Approximate values from a learned model (not first-principles results)

Formula  Space group  Method  Elastic modulus c13 [GPa]
chromium dinitride  I41/amd  ML-DFT (r2SCAN)  130
La3Co7S2  C2/m  ML-DFT (r2SCAN)  60
PrNiPbH2  P63/mmc  ML-DFT (r2SCAN)  50
Mg3Ag4Al4  Cmmm  ML-DFT (r2SCAN)  56